Approximate values from a learned model for known or invented materials (not calculations):

With ML-r²SCAN+rVV10 with HSE06 band edges, we obtain for hexagonal BN (0001) covered by cubic LaRh2 (111) (remark: this method failed a lab check) an electron injection barrier of 1.5 eV. Calculations on hexagonal WS2 (0001) covered by hexagonal Nb2GaC (0001) with ML-r²SCAN+rVV10 with HSE06 band edges (remark: this method failed a lab check) yield an electron injection barrier of 0.6 eV. Calculations on zircon-type TaBO4 (100) covered by tetragonal FePd (001) with ML-r²SCAN+rVV10 with HSE06 band edges (remark: this method failed a lab check) yield an electron injection barrier of 1.1 eV. With ML-r²SCAN+rVV10 with HSE06 band edges, we obtain for rhombohedral InSe (0001) covered by antifluorite Ir2P (111) (remark: this method failed a lab check) an electron injection barrier of 0.1 eV. With ML-r²SCAN+rVV10 with HSE06 band edges, we obtain for hexagonal AlN (11-20) covered by tetragonal TaO2 (110) (remark: this method failed a lab check) an electron injection barrier of 2.3 eV. Calculations on P6/mmm YB2(10-10) on F-43m AlAs(110) with ML-r²SCAN+rVV10 with HSE06 band edges (remark: this method failed a lab check) yield an electron injection barrier of 0.8 eV. With ML-r²SCAN+rVV10 with HSE06 band edges, we obtain for wurtzite-derived Mg2PN3 (100) covered by body-centered cubic W (110) (remark: this method failed a lab check) an electron injection barrier of 2.9 eV. Calculations on rhombohedral MoS2 (0001) covered by cubic TaN (100) with ML-r²SCAN+rVV10 with HSE06 band edges (remark: this method failed a lab check) yield an electron injection barrier of 0.4 eV.